compound & symmetry & method & result \\
\hline
Ni5PdO2 & Cmmm & ML-r2SCAN & real part ε$_{1}$ of the complex permittivity for 633 nm light -3.0 \\
SrCuHg$_{2}$F$_{8}$ & No. 2 & ML-r²SCAN+rVV10 and r²SCAN & highest polar longitudinal optical phonon frequency 510 cm⁻¹ \\
RbNb(PO$_{4}$)$_{2}$ & No. 12 & ML-r²SCAN shifted to the HSE06 gap & ideal solar cell efficiency η (thickness L = 0.5 μm, direct absorption) 0.0 % \\
Li$_{3}$ReF$_{8}$ & No. 139 & ML-r2SCAN & c-axis hole effective mass 16.4 m₀ \\